- Sn$_{10}$H$_{8}$N$_{2}$O [P$\bar{1}$]: ML-r²SCAN+rVV10 shifted to the HSE06 gap Abbe value 6.4